Neural-network predictions:

[ML-r2SCAN] Ag on 6H-SiC(0001): interface energy = 2.06 J/m²
[ML-r2SCAN] MgEr on top of Si(100): interface energy = -0.64 J/m²
[ML-r2SCAN] Pd3Pb on top of Si(111): interface energy = -0.66 J/m²
[ML-r2SCAN] ZrBi on H-terminated diamond(111): interface energy = -0.22 J/m²